{"formula": "Ag₃Mn", "sg": "P4/nmm", "xc": "ML-r2SCAN", "abs((N_↑ − N_↓)/(N_↑ + N_↓)) at E_F [%]": 0}
{"formula": "K₂Se₄SnZr", "sg": "P2/m", "xc": "ML-r²SCAN + spin-orbit coupling", "r2SCAN band gap with spin-orbit coupling [eV]": 0.1}
{"formula": "CuS₇SiY₃", "sg": "P6₃", "xc": "ML-HSE06", "predicted min. direct gap (incl. SOC) [eV]": 2.9}
{"formula": "C₄CoCsO₄", "sg": "I-4", "case": "for T = 300 K", "xc": "ML-r2SCAN", "heat-capacity-weighted anharmonic linewidth (% of frequency)": 6.6}
{"formula": "CCoZr₃", "sg": "Cmcm", "xc": "ML-r2SCAN", "interband ε_2 at 1.25 eV": 33}
{"formula": "Mg4Sc3Ge2Pt2", "sg": "P-421m", "case": "(001) surface", "xc": "ML-r2SCAN", "mean of the two principal surface stresses (tension positive) [N/m]": 1.4}
{"formula": "InNaO₂", "sg": "P2₁/c", "xc": "an ML model of an independent-particle absorption spectrum (r²SCAN, shifted to HSE06's gap)", "birefringence at a wavelength of 589 nm": 0.04}
{"formula": "Ag₃Zr", "sg": "C2/m", "xc": "ML-r2SCAN", "absorption cross section per unit volume of a small sphere in water from 400 to 700 nm [μm²/μm³]": 20}
{"formula": "CuNa₂RbS₄", "sg": "Cmcm", "xc": "ML-r²SCAN shifted to the HSE06 gap", "photon energy at which the direct absorption coefficient reaches 1 μm⁻¹ [eV]": 1.9}
{"formula": "ZnS₀.₀₆₂₅Te₀.₉₃₇₅–AlAs₀.₂₅Sb₀.₇₅ heterointerface on a (001) ZnTe substrate", "xc": "ML-HSE06 + spin-orbit coupling", "predicted E_g(first layer) [eV]": 1.9}
{"formula": "AuCuLaSb", "sg": "P4/nmm", "xc": "ML-r2SCAN", "interband ε_2 at 0.75 eV": 24}
{"formula": "Cd₃Cu₂Sc₂Zn₃", "sg": "Aem2", "xc": "ML-r2SCAN", "reflectance at 550 nm [%]": 58}